Machine-learning estimates, not calculations

ML-estimated r2SCAN+rVV10 gives Cu3NbS4(110) (P-43m) on CsPbCl3(110) (Pm-3m) an ideal work of separation of 0.67 J/m^2.